ReLiSi (P6$_{3}$/mmc) / ML-r2SCAN meta-GGA / formation energy -0.12 eV per atom
InBiS$_{3}$ (P2$_{1}$/m) / ML-r2SCAN+rVV10 / estimated band gap 1.53 eV
Pd(111) on Ca-ended CaSnO3(010) (orthorhombic perovskite structure) / ML-r2SCAN+rVV10 with HSE06 band edges / electron barrier 1.22 eV
Na$_{7}$GdTe$_{16}$As$_{4}$Au$_{4}$ (P2/m) / ML-r2SCAN+rVV10 / electron effective mass 0.32 electron masses
Sr2CaBN3 (P4/mmm), interstitial H, in the growth that favours it most / ML-r2SCAN with HSE06 band edges (remark: further charges may be stable) / formation energy with Fermi level in mid gap 0.12 eV
Al$_{2}$BeC$_{2}$ (I$\bar{4}$), platinum substituting for carbon / ML-r2SCAN with HSE06 band edges (remark: further charges may be stable) / transition level above valence band (+1/0) 1.41 eV
TeSe$_{2}$ (C2/m), iodine substituting for selenium / ML-DD-RSH-CAM (remark: further charges may be stable) / transition level above valence band (+1/0) 0.91 eV
NiCuB2 (I-4m2) / ML-r2SCAN meta-GGA / formation energy -0.01 eV per atom
Ca$_{8}$(OH)$_{14}$Te·H$_{2}$O (Cm) / ML-r2SCAN+rVV10 / electron effective mass 0.58 electron masses
C$_{16}$H$_{10}$ (P2$_{1}$/c) / ML-DD-r2SCANH / estimated band gap 3.90 eV
a-Ge$_{11}$Se$_{66}$Si$_{23}$ / ML-r2SCAN+D3 (remark: a learned potential made the glass) / formation energy -0.32 eV/atom
InCsF$_{3}$ (Fm$\bar{3}$m) / ML-HSE06 hybrid DFT / electronic permittivity 2.55
1L BiOI on a Mg (0001) electrode / ML-r2SCAN+rVV10 with HSE06 band edges (remark: this method failed a lab check) / electron barrier -0.56 eV
IrNi$_{2}$B (C2/m) / ML-r2SCAN meta-GGA / plasma frequency 4.12 eV
BaTe2S6 (P-31m), (10-11) surface / ML-RPBE / adsorption energy of O by RPBE 1.41 eV
cubic ZnS (110)/As$_{2}$S$_{3}$ (010) / ML-r2SCAN+rVV10 with HSE06 band edges / valence offset (film less substrate) -0.10 eV